crystal & symmetry & theory & remark & result \\
\hline
PbGe2Se2S2 & Cccm, No. 66 & ML-r2SCAN+rVV10 & - & average electron effective mass 0.38 m_e \\
HfTaN2 & P4/mmm, No. 123 & ML-r²SCAN & - & electron-phonon resistivity at 300 K 17.8 μΩ cm \\
YScO3(100) (Pnma)/Al2O3(0001) (R-3c), coincidence cell 2 & - & ML-r2SCAN+rVV10 with HSE06 band edges & - & VBO (YScO3 − Al2O3) 0.41 eV \\
melt-quenched amorphous Zn6As25Te4Se65 (at.%) & - & ML-r2SCAN+rVV10 & a learned potential made the glass & E_form -0.06 eV per atom \\